Approximate values: calculated results with some random noise added.

Note that the approximate HSE06 complex binding energy for neutral defects (energy released on pairing) for a pair made of a substitutional Hf impurity at the Si site and a substitutional Hf impurity at the Si site in α-quartz SiO2 (P3221, no. 154) is -0.26 eV.
The complex binding energy for neutral defects (energy released on pairing) for the C–vacancy pair in Ge-I, according to approximate HSE06, is about -0.6 eV.
Approximate HSE06 complex binding energy for neutral defects (energy released on pairing) for a pair made of a substitutional N impurity at the O site and a substitutional Al impurity at the Hf site in HfZrO4 (Pc, no. 7, an ordered alloy): 1.66 eV.
According to approximate HSE06, the complex binding energy for neutral defects (energy released on pairing) for a pair made of a substitutional Ga impurity at the Sn site and a substitutional F impurity at the O site in tetragonal rutile SnO2 equals 3.50 eV.
Within approximate HSE06, the complex binding energy for neutral defects (energy released on pairing) for Al on Zn's site next to Sn on Zn's site in wurtzite ZnO (P63mc) comes to about -0.3 eV.
Approximate HSE06 complex binding energy for neutral defects (energy released on pairing) for a pair made of a Si-on-C antisite and a substitutional S impurity at the C site in 4H-SiC: about -0.10 eV.
For a pair made of a substitutional Y impurity at the Al site and a substitutional Sc impurity at the Al site in wurtzite AlN (P63mc, no. 186), the complex binding energy for neutral defects (energy released on pairing) expected from approximate HSE06 is about 0.1 eV.
Within the approximate HSE06 approximation, the complex binding energy for neutral defects (energy released on pairing) for Al on Hf's site next to Sr on Hf's site in HfO2 (Pca21) (remark: the host may rearrange around Al_Hf–Sr_Hf(0)) takes the value about 1.2 eV.
Here the complex binding energy for neutral defects (energy released on pairing) for a pair made of an interstitial F atom and a vacant Ga site in wurtzite GaN (P63mc, no. 186) (remark: v_Ga–F_i(0) can rearrange into a lower defect; v_Ga–F_i can rearrange into a lower defect; F_i can rearrange into a lower defect) is given by approximate HSE06 as about 2.83 eV.
Method: approximate HSE06; property: complex binding energy for neutral defects (energy released on pairing); structure: Ga on Al's site next to Zr on Al's site in α-Al2O3 (R-3c); value: 0.76 eV.
Within the approximate HSE06 approximation, the complex binding energy for neutral defects (energy released on pairing) for a pair made of a substitutional Zn impurity at the Ga site and a substitutional In impurity at the Ga site in beta-Ga2O3 (C2/m, no. 12) takes the value about -0.45 eV.
Checked the approximate HSE06 complex binding energy for neutral defects (energy released on pairing) for a pair made of a substitutional Y impurity at the Hf site and a substitutional Ti impurity at the Hf site in ferroelectric orthorhombic HfO2 and got 0.54 eV.
Q: What is the approximate HSE06 complex binding energy for neutral defects (energy released on pairing) for a pair made of a vacant Ga site and a substitutional Sn impurity at the Ga site in wurtzite GaN? A: 2.1 eV.
